Estimated by a model fitted to DFT

- Pm-3m NbRh3 (100)/Pmmn Ag3Sn (100) interface: ML-predicted r2SCAN+rVV10 ideal work of separation (W_sep) 3.43 J/m2
- Im-3m Na(111) on P21/c TaON(100): ML-predicted r2SCAN+rVV10 (remark: this method failed a lab check: work of separation) ideal work of separation (W_sep) 1.24 J/m2
- Al(001) on Ca-ended CaTiO3(010) (orthorhombic perovskite structure): ML-predicted r2SCAN+rVV10 (remark: this method failed a lab check: a work of adhesion's change between two substrates) separation work 1.07 J/m2
- I4/mcm W5Si3 (110)/P-6m2 ZrTe (10-11) interface: ML-predicted r2SCAN+rVV10 ideal work of separation (W_sep) 2.9 J/m2
- Pm-3m Pd3Sn (110)/Fm-3m Cu (111) interface: ML-predicted r2SCAN+rVV10 ideal work of separation (W_sep) 3.1 J/m2
- Pnma CsPbBr3 (010)/I4_1/amd BaCu2O2 (001) interface: ML-predicted r2SCAN+rVV10 ideal work of separation (W_sep) 0.9 J/m2
- Fm-3m Al (100)/P6/mmm ThNi2 (0001) interface: ML-predicted r2SCAN+rVV10 ideal work of separation (W_sep) 4.25 J/m2
- I41/amd Sn(110) on Fddd RuAl2(001): ML-predicted r2SCAN+rVV10 (remark: this method failed a lab check: work of separation) ideal work of separation (W_sep) 2.05 J/m2
- P4_2/mnm TiO2 (100)/P6_3mc MgTe (10-10) interface: ML-predicted r2SCAN+rVV10 ideal work of separation (W_sep) 0.46 J/m2
- P6_3/mmc Ta4AlC3 (0001)/I4/mcm Hf2Ge (112) interface: ML-predicted r2SCAN+rVV10 ideal work of separation (W_sep) 4.27 J/m2
- Pnnm PtGe2(110) on Pnma ThSe2(101): ML-predicted r2SCAN+rVV10 (remark: this method failed a lab check: work of separation) ideal work of separation (W_sep) 0.58 J/m2
- Ibam V6Si5 (010)/C2/m Hf2Te (100) interface: ML-predicted r2SCAN+rVV10 ideal work of separation (W_sep) 2.44 J/m2
- Fm-3m Ca (100)/R-3m PdCoO2 (01-15) interface: ML-predicted r2SCAN+rVV10 ideal work of separation (W_sep) 3.05 J/m2
- Pm-3m Ti3InN (100)/Pm-3m RbAu (100) interface: ML-predicted r2SCAN+rVV10 (remark: this method failed a lab check: work of separation) ideal work of separation (W_sep) 1.41 J/m2
- Fm-3m La (111)/P4/mbm Hf3Ge2 (110) interface: ML-predicted r2SCAN+rVV10 ideal work of separation (W_sep) 3.11 J/m2
- Cmcm CaAg (111)/I4/mmm VNi3 (001) interface: ML-predicted r2SCAN+rVV10 ideal work of separation (W_sep) 2.63 J/m2
- F-43m CuBr (110)/Pnma YScO3 (100) interface: ML-predicted r2SCAN+rVV10 ideal work of separation (W_sep) 0.91 J/m2
- La (111)/GaN (10−10): ML-predicted r2SCAN+rVV10 (remark: this method failed its lab check) separation work 2.64 J/m2
- Fm-3m LaH2(111) on I4/mmm Sr2TiO4(110): ML-predicted r2SCAN+rVV10 (remark: this method failed a lab check: work of separation) ideal work of separation (W_sep) 1.26 J/m2
- Cmc2_1 SrBi2Ta2O9 (100)/I-42m Cu2ZnGeS4 (001) interface: ML-predicted r2SCAN+rVV10 ideal work of separation (W_sep) 0.65 J/m2
- P4/mbm Mo3B2 (201)/Cmcm ZrSi2 (010) interface: ML-predicted r2SCAN+rVV10 ideal work of separation (W_sep) 3.96 J/m2
- Pm-3m TmTl (100)/P6/mmm NdGa2 (0001) interface: ML-predicted r2SCAN+rVV10 ideal work of separation (W_sep) 2.65 J/m2
- Pnma LaInO3 (100)/F-43m TiCoSb (110) interface: ML-predicted r2SCAN+rVV10 ideal work of separation (W_sep) 2.4 J/m2
- Fm-3m Th (110)/P-6m2 MoC (11-20) interface: ML-predicted r2SCAN+rVV10 ideal work of separation (W_sep) 4.18 J/m2